orthorhombic Hf-Rh compound Hf3Rh5 (space group No. 65) by ML-DFT (r2SCAN) => modulus of rigidity (G) 79 GPa
monoclinic Pd7CuGa3Zn4Ba2 (space group No. 12) by ML-DFT (r2SCAN) => modulus of rigidity (G) 25.4 GPa